Surrogate-model predictions

surrogate HSE06 predicts that Br on O's site next to Y on Al's site in alpha-Al2O3 (R-3c) has a binding energy (positive if they attract) (Br_O(+2) + Y_Al(+1) → Br_O–Y_Al(+3)) of 0.44 eV.
estimated HSE06 predicts that Bi on Si's site next to interstitial Cr in diamond cubic Si (Fd-3m) has a binding energy (positive if they attract) (between neutral defects) of 0.26 eV.
estimated HSE06 gives the complex formed by a Fe substitutional on Mg and a N substitutional on O (Fe_Mg–N_O) in MgO a binding energy (positive if they attract) (Fe_Mg(+1) + N_O(+1) → Fe_Mg–N_O(+2)) of 0.16 eV.
surrogate HSE06 gives the complex formed by a Ge substitutional on C and a C vacancy (Ge_C–V_C) in zinc-blende SiC a binding energy (positive if they attract) (Ge_C(0) + v_C(0) → Ge_C–v_C(0)) of 1.23 eV.
ML-estimated HSE06 gives the complex formed by a Mn substitutional on Zr and a Sr substitutional on Zr (Mn_Zr–Sr_Zr) in monoclinic ZrO2 a binding energy (positive if they attract) (Mn_Zr(+2) + Sr_Zr(0) → Mn_Zr–Sr_Zr(+2)) of 0.57 eV.
ML-HSE06 predicts that the complex formed by a K substitutional on Al and a Sr substitutional on La (K_Al–Sr_La) in rhombohedral LaAlO3 (R-3c) has a binding energy (positive if they attract) (K_Al(-1) + Sr_La(-1) → K_Al–Sr_La(-2)) of 0.13 eV.
ML-predicted HSE06 gives the complex formed by a Cl substitutional on O and a Ta substitutional on Zn (Cl_O–Ta_Zn) in ZnO a binding energy (positive if they attract) (Cl_O(+1) + Ta_Zn(+2) → Cl_O–Ta_Zn(+3)) of -1.27 eV.
surrogate HSE06 gives the complex formed by a Ga vacancy and Be in an interstitial position (V_Ga–Be_i) in beta-Ga2O3 (C2/m) a binding energy (positive if they attract) (between neutral defects) of 8.58 eV.
ML-estimated HSE06 gives the complex formed by a Re substitutional on Ga and a Te substitutional on Sb (Re_Ga–Te_Sb) in GaSb a binding energy (positive if they attract) (Re_Ga(0) + Te_Sb(+1) → Re_Ga–Te_Sb(+1)) of 0.31 eV.
ML-estimated HSE06 predicts that the complex formed by H in an interstitial position and Mn in an interstitial position (H_i–Mn_i) in AlAs has a binding energy (positive if they attract) (H_i(+1) + Mn_i(0) → H_i–Mn_i(+1)) of 1.33 eV.
surrogate HSE06 gives the complex formed by an In substitutional on La and a Zr substitutional on La (In_La–Zr_La) in hexagonal La2O3 a binding energy (positive if they attract) (In_La(-2) + Zr_La(-1) → In_La–Zr_La(-3)) of 0.2 eV.
ML-predicted HSE06 gives the complex formed by a Mo substitutional on Ti and a P substitutional on O (Mo_Ti–P_O) in tetragonal SrTiO3 a binding energy (positive if they attract) (Mo_Ti(+2) + P_O(+3) → Mo_Ti–P_O(+5)) of -0.02 eV.
ML-predicted HSE06 gives the complex formed by a Cl substitutional on As and a S substitutional on As (Cl_As–S_As) in cubic BAs (F-43m) a binding energy (positive if they attract) (Fermi level at the valence band's top) of -0.8 eV.
ML-HSE06 gives the complex formed by Cr in an interstitial position and Li in an interstitial position (Cr_i–Li_i) in GaAs a binding energy (positive if they attract) (between neutral defects) of 0.26 eV.
surrogate HSE06 gives the complex formed by substitutional O and N in an interstitial position (O_C–N_i) in cubic diamond (C) a binding energy (positive if they attract) (O_C(+1) + N_i(0) → O_C–N_i(+1)) of 4.14 eV.
ML-estimated HSE06 gives the complex formed by a Hf substitutional on W and a P substitutional on Se (Hf_W–P_Se) in 2H-WSe2 a binding energy (positive if they attract) (Fermi level at the conduction band's bottom) of -1.08 eV.